Learned estimates of DFT results (not first-principles results)

Crystal  Space group  System  Theory  Remark  Result
Cu<sub>2</sub>Ni<sub>6</sub>Pd<sub>9</sub>Au intermetallic  Cmmm  -  ML-r2SCAN  -  E<sub>form</sub> 0.00 eV/atom
Ca2Sc2O5  Pnma  -  ML-HSE06  -  estimated VBM–CBM gap 5.04 eV
HfSiO<sub>4</sub>/Ru<sub>3</sub>Hf interface  -  -  ML-r2SCAN  a learned potential made the glass; this method failed a lab check  gate electrode EWF 4.35 eV
GeSeTh  I4/mmm  -  ML-HSE06  -  estimated VBM–CBM gap 0.00 eV
CaMnS<sub>4</sub>Si(010) surface  I222  from the bulk band edges  ML-HSE06  -  ionization energy 6.82 eV
Al<sub>2</sub>Ge<sub>2</sub>O<sub>7</sub>  C2/m  -  ML-DD-RSH-CAM with spin-orbit coupling  -  estimated VBM–CBM gap 7.86 eV
KVWO<sub>6</sub> (potassium vanadium tungsten oxide)  P2<sub>1</sub>/m  -  ML-r2SCAN  -  high-frequency dielectric constant ε<sub>∞</sub> (r2SCAN) 4.05
TiW<sub>2</sub>O<sub>8</sub> (titanium tungsten oxide)  P2<sub>1</sub>3  (110) surface plane  ML-r2SCAN  -  ionization energy 8.77 eV
cubic PdSb<sub>2</sub>(111) on hexagonal WN(0001), fit 3  -  -  ML-r2SCAN+rVV10  this method failed a lab check  ideal work of separation (W<sub>sep</sub>) 3.59 J m⁻²
TlGdTh<sub>2</sub>O<sub>6</sub> (thallium gadolinium thorium oxide)  Pmc2<sub>1</sub>  (100) surface plane  ML-r2SCAN  -  ionization energy 5.20 eV
CsAgSnBr6  P312  -  ML-r2SCAN+rVV10  -  estimated VBM–CBM gap 1.50 eV
Mg2SiS4  Pnma  -  ML-PBE0  without LO-TO splitting  ω<sub>max</sub>(Γ) 574 1/cm
zinc oxysulfate  Cmcm  -  ML-HSE06  -  optical permittivity ε<sub>opt</sub> 2.77
K<sub>2</sub>AgMoF<sub>6</sub> (potassium silver molybdenum fluoride)  Fm-3m  (210) surface plane  ML-r2SCAN+U  -  specific surface energy 0.43 J m⁻²
Ge(111)/Be<sub>4</sub>B interface  -  -  ML-r2SCAN with HSE06 band edges  this method failed a lab check  n-SBH 0.54 eV
MgAlIrS<sub>4</sub> (magnesium aluminum iridium sulfide)  Imma  aluminum vacancy  ML-r2SCAN+rVV10 with HSE06 band edges  further charges may be stable  (+/0) thermodynamic transition level above the valence band edge 0.39 eV
amorphous Si<sub>0.16</sub>Se<sub>0.59</sub>S<sub>0.25</sub>  -  -  ML-r2SCAN with HSE06's shift  a learned potential made the glass; this method failed a lab check  estimated Tauc optical gap 1.80 eV
GaSb(100)/Cu interface  -  -  ML-r2SCAN  -  interface energy per unit area 0.97 J m⁻²
Hf5Ge3 on 4H-SiC(000-1)  -  -  ML-r2SCAN with HSE06 band edges  this method failed a lab check  n-SBH 1.15 eV
Li<sub>9</sub>La<sub>2</sub>As<sub>5</sub> (lithium lanthanum arsenide)  P6<sub>3</sub>mc  -  ML-HSE06  -  estimated VBM–CBM gap 1.19 eV
Os(0001) on Ti-ended Ti2GaC(0001) (211 MAX structure)  -  -  ML-r2SCAN+rVV10  this method failed a lab check  separation work 6.08 J m⁻²
InN<sub>4</sub>Sb<sub>3</sub>(201) surface  Cmmm  -  ML-r2SCAN+rVV10  -  work function Φ 4.19 eV
HHo<sub>4</sub>O<sub>2</sub>PaSe<sub>6</sub>  P-1  -  ML-r2SCAN+rVV10  -  electron effective mass m* 8.4 mₑ
Rb2MgCdF6  Fm-3m  -  ML-PBEsol+U  without LO-TO splitting  ω<sub>max</sub>(Γ) 489 1/cm